Estimated by a model fitted to DFT

Task: estimate the ML-estimated r2SCAN+rVV10 result for TaO$_2$(100) with a VB$_2$(10-12) overlayer.
Answer: work of separation W$_{sep}$ 2 J/m²

Q: What does ML-estimated r2SCAN+rVV10 give for P21/c Ba3As14(010) on R-3m B(11-20)?
A: The work of separation W$_{sep}$ is 1.5 J/m².

Task: estimate the ML-estimated r2SCAN+rVV10 result for Fm-3m Ir(111) on Cmc21 Ge2ON2(110) (remark: this method failed a lab check: work of separation).
Answer: work of separation W$_{sep}$ 2.2 J/m²

Q: What does ML-estimated r2SCAN+rVV10 give for Fm-3m Rh2P(111) on Pmmm KAuO2(011) (remark: this method failed a lab check: work of separation)?
A: The work of separation W$_{sep}$ is 1 J/m².

Q: What does ML-estimated r2SCAN+rVV10 give for NiSi$_2$(110) with a Hf$_3$Ge$_2$(100) overlayer?
A: The work of separation W$_{sep}$ is 2.9 J/m².

Task: estimate the ML-estimated r2SCAN+rVV10 result for KAuO$_2$(011) with an InI(001) overlayer.
Answer: work of separation W$_{sep}$ 0.4 J/m²

Task: estimate the ML-estimated r2SCAN+rVV10 result for SrH$_2$(011) with a Mo$_3$B$_2$(110) overlayer (remark: this method failed a lab check: work of separation).
Answer: work of separation W$_{sep}$ 1.9 J/m²

Q: What does ML-estimated r2SCAN+rVV10 give for Co(0001) on Y-ended YB2(11−21) (aluminium diboride structure) (remark: this method has passed no lab check, and failed one on pairs that react)?
A: The work of separation W$_{sep}$ is 2.3 J/m².

Task: estimate the ML-estimated r2SCAN+rVV10 result for P42/mnm TaO2(110) on P-3m1 Nd2O3(01-11) (remark: this method failed a lab check: work of separation).
Answer: work of separation W$_{sep}$ 2 J/m²

Task: estimate the ML-estimated r2SCAN+rVV10 result for La$_2$BiO$_2$(103) with a Ta$_2$Se(001) overlayer.
Answer: work of separation W$_{sep}$ 0.6 J/m²

Q: What does ML-estimated r2SCAN+rVV10 give for Pm-3m BaMoO3(110) on P4/mmm CoPt(100)?
A: The work of separation W$_{sep}$ is 1.7 J/m².

Q: What does ML-estimated r2SCAN+rVV10 give for PdCoO$_2$(0001) with a TiRe(110) overlayer?
A: The work of separation W$_{sep}$ is 6.2 J/m².

Task: estimate the ML-estimated r2SCAN+rVV10 result for Cr$_2$AlC(10-10) with a LaGa$_2$(0001) overlayer.
Answer: work of separation W$_{sep}$ 1.9 J/m²

Task: estimate the ML-estimated r2SCAN+rVV10 result for Cu$_2$ZnSnS$_4$(100) with a ScNi$_2$(100) overlayer (remark: this method failed a lab check: work of separation).
Answer: work of separation W$_{sep}$ 3.3 J/m²

Task: estimate the ML-estimated r2SCAN+rVV10 result for I4/mmm Pt2Si(112) on Fm-3m YSe(100).
Answer: work of separation W$_{sep}$ 2.3 J/m²

Task: estimate the ML-estimated r2SCAN+rVV10 result for Cr$_3$C$_2$(101) with an YB$_6$(110) overlayer.
Answer: work of separation W$_{sep}$ 4.1 J/m²